These calculated values have been blurred a little, so none is exact

[approximate HSE06] monoclinic HfO2, Ta_Hf-N_i complex (remark: Ta_Hf–N_i can rearrange into a lower defect; N_i(-3) can rearrange into a lower defect; the host may rearrange around N_i(-3); N_i can rearrange into a lower defect): Fermi-level-dependent binding energy at the conduction band's bottom = 0.13 eV